Machine-learning estimates, not calculations

ML-r2SCAN+rVV10 gives I-42d magnesium silicon arsenide (101) covered by Fd-3m YRh$_2$ (100) (remark: this method failed a lab check: work of separation) a work of separation of 2.39 J/m².
ML-r2SCAN+rVV10 gives P4/mmm TiAlN2(001) [rock salt (100)] on R-3m CuAlO2(01-12) (remark: this method failed a lab check: work of separation) a work of separation of 2.45 J/m².
ML-r2SCAN+rVV10 predicts that R3m cesium germanium iodide (11-20) covered by P-4m2 CdZnTe$_2$ (001) [zincblende (100)] has a work of separation of 0.19 J/m².
ML-r2SCAN+rVV10 predicts that Pbam Ti$_9$Se$_2$ (100) covered by Fm-3m tantalum nitride (100) has a work of separation of 3.81 J/m².